- CoLa3Zn (C2/m): ML-r²SCAN plasmonic FOM (−Re ε/Im ε) at 633 nm 0.20
- Ti5MoAl2 (I4/mmm): ML-r²SCAN plasmonic FOM (−Re ε/Im ε) at 633 nm 0.01
- CaTi4Y (P4/mmm): ML-r²SCAN plasmonic FOM (−Re ε/Im ε) at 633 nm 0.17
- Sr3Ru2Ge7 (Cmmm): ML-r²SCAN plasmonic FOM (−Re ε/Im ε) at 633 nm 0.26
- Ge2RhRuY (I-4m2): ML-r²SCAN plasmonic FOM (−Re ε/Im ε) at 633 nm 0.00
- La6PTe2 (P-62m): ML-r²SCAN plasmonic FOM (−Re ε/Im ε) at 633 nm 0.51
- Ca3YMgAl3Cu4 (Pm): ML-r²SCAN plasmonic FOM (−Re ε/Im ε) at 633 nm 0.53
- Sr2CaLaRh (P4/mmm): ML-r²SCAN plasmonic FOM (−Re ε/Im ε) at 633 nm 0.43
- Al4B4Ni4SbY (Pm): ML-r²SCAN plasmonic FOM (−Re ε/Im ε) at 633 nm 0.02
- Ti2InC (R-3m): ML-r²SCAN plasmonic FOM (−Re ε/Im ε) at 633 nm 0.00
- In2Sn (I4/mmm): ML-r²SCAN plasmonic FOM (−Re ε/Im ε) at 633 nm 2.14
- AlMoSi6 (Amm2): ML-r²SCAN plasmonic FOM (−Re ε/Im ε) at 633 nm 0.05
- BaSr4Zn4 (P42/nmc): ML-r²SCAN plasmonic FOM (−Re ε/Im ε) at 633 nm 0.78
- Ca3In9Ni2 (P42/nmc): ML-r²SCAN plasmonic FOM (−Re ε/Im ε) at 633 nm 0.35
- Te4Zn5 (I4/mmm): ML-r²SCAN plasmonic FOM (−Re ε/Im ε) at 633 nm 0.00
- BiLa28SbSiSn (P-6m2): ML-r²SCAN plasmonic FOM (−Re ε/Im ε) at 633 nm 0.53
- Au2Co3Ga2 (C2/m): ML-r²SCAN plasmonic FOM (−Re ε/Im ε) at 633 nm 0.22
- Mg2Si2Zn (P-1): ML-r²SCAN plasmonic FOM (−Re ε/Im ε) at 633 nm 0.01
- FeYZn (P-62m): ML-r²SCAN plasmonic FOM (−Re ε/Im ε) at 633 nm 0.20
- AsNb2Zr (Cmcm): ML-r²SCAN plasmonic FOM (−Re ε/Im ε) at 633 nm 0.00
- AuO (Pm-3m): ML-r²SCAN plasmonic FOM (−Re ε/Im ε) at 633 nm 0.10
- AgAlInSc (Pmmm): ML-r²SCAN plasmonic FOM (−Re ε/Im ε) at 633 nm 0.13
- In3IrRh2Zr3 (P-6): ML-r²SCAN plasmonic FOM (−Re ε/Im ε) at 633 nm 0.00
- Cu12In4MnPdPt6 (P-3): ML-r²SCAN plasmonic FOM (−Re ε/Im ε) at 633 nm 0.45